# ML estimates for possibly hypothetical materials (not first-principles results)

With ML-DFT (r2SCAN), we obtain for the YCu2/4H-SiC(0001) interface an interfacial energy γ of 1.21 J/m2. With ML-DFT (r2SCAN), we obtain for the TiAl/InAs(100) interface an interfacial energy γ of 0.30 J/m2. Calculations on the SrSi/AlGaN2(000-1) interface with ML-DFT (r2SCAN) yield an interfacial energy γ of 1.05 J/m2. With ML-DFT (r2SCAN), we obtain for Pt2Sn3 on ZnS(001) an interfacial energy γ of 0.98 J/m2. With ML-DFT (r2SCAN), we obtain for the Pt3In/InP(100) interface an interfacial energy γ of 0.12 J/m2. Calculations on the HfSi/GaSb(100) interface with ML-DFT (r2SCAN) yield an interfacial energy γ of 1.18 J/m2. With ML-DFT (r2SCAN), we obtain for the Ru2B3/InGaP2(001) interface an interfacial energy γ of 1.12 J/m2. With ML-DFT (r2SCAN), we obtain for the ZrSi2/CdSe(10-10) interface an interfacial energy γ of -0.33 J/m2. Calculations on CaBi2 on ZnO(0001) with ML-DFT (r2SCAN) yield an interfacial energy γ of -1.49 J/m2. With ML-DFT (r2SCAN), we obtain for the NiSi2/In2AsP(001) interface an interfacial energy γ of 0.89 J/m2. With ML-DFT (r2SCAN), we obtain for the PtCoO2/ZnO(10-10) interface an interfacial energy γ of 0.03 J/m2. With ML-DFT (r2SCAN), we obtain for V3Sn on InGaP2(110) an interfacial energy γ of 0.26 J/m2. With ML-DFT (r2SCAN), we obtain for the YGa6/AlN(000-1) interface an interfacial energy γ of 1.53 J/m2. Calculations on the YPt2/diamond(100) interface with ML-DFT (r2SCAN) yield an interfacial energy γ of 4.24 J/m2. Calculations on the NbNi3/InAlAs2(110) interface with ML-DFT (r2SCAN) yield an interfacial energy γ of 0.93 J/m2. With ML-DFT (r2SCAN), we obtain for the AuPb2/diamond(111) interface an interfacial energy γ of 4.03 J/m2. Calculations on the WB/ZnSe(110) interface with ML-DFT (r2SCAN) yield an interfacial energy γ of 2.10 J/m2. Calculations on MoIr on 4H-SiC(000-1) with ML-DFT (r2SCAN) yield an interfacial energy γ of 1.26 J/m2. Calculations on the Er3Si5/3C-SiC(110) interface with ML-DFT (r2SCAN) yield an interfacial energy γ of 1.80 J/m2. Calculations on the Mo/GaP(100) interface with ML-DFT (r2SCAN) yield an interfacial energy γ of 1.10 J/m2. Calculations on the Zr2Ga/GaP(100) interface with ML-DFT (r2SCAN) yield an interfacial energy γ of -0.34 J/m2. Calculations on the Ag3In/Ge(100) interface with ML-DFT (r2SCAN) yield an interfacial energy γ of 0.71 J/m2. With ML-DFT (r2SCAN), we obtain for MoPt2Si3 on Si(111) an interfacial energy γ of 0.62 J/m2. Calculations on the Nb3Au/GaN(10-10) interface with ML-DFT (r2SCAN) yield an interfacial energy γ of 1.13 J/m2. Calculations on the NbO/AlN(0001) interface with ML-DFT (r2SCAN) yield an interfacial energy γ of -1.02 J/m2. With ML-DFT (r2SCAN), we obtain for the Cu2As/GaAs(110) interface an interfacial energy γ of 0.61 J/m2. Calculations on the ZrH/diamond(100) interface with ML-DFT (r2SCAN) yield an interfacial energy γ of 2.62 J/m2. With ML-DFT (r2SCAN), we obtain for ScNiSi on CdSe(0001) an interfacial energy γ of -0.47 J/m2. Calculations on the K/Ge(111) interface with ML-DFT (r2SCAN) yield an interfacial energy γ of -0.02 J/m2. With ML-DFT (r2SCAN), we obtain for the BaSi/4H-SiC(0001) interface an interfacial energy γ of 1.85 J/m2. With ML-DFT (r2SCAN), we obtain for the MoNi4/CdSe(10-10) interface an interfacial energy γ of 1.17 J/m2. Calculations on the PtSn/c-BN(001) interface with ML-DFT (r2SCAN) yield an interfacial energy γ of 4.98 J/m2.